Surrogate-model predictions

formula  theory  remark  interfacial work of separation [J/m²]
RbAu (110) (Pm-3m)/GaAs (110) (F-43m) junction  ML-predicted r2SCAN+rVV10  -  0.7
Pm-3m CoAl(110) on R-3m CuAlO2(01-12)  ML-predicted r2SCAN+rVV10  this method failed a lab check: work of separation  1.3
R3m GeTe(11-20) on R-3c LaAlO3(11-20)  ML-predicted r2SCAN+rVV10  -  0.7
Pm-3m SrTiO3(100) on Amm2 KNbO3(100)  ML-predicted r2SCAN+rVV10  -  1.1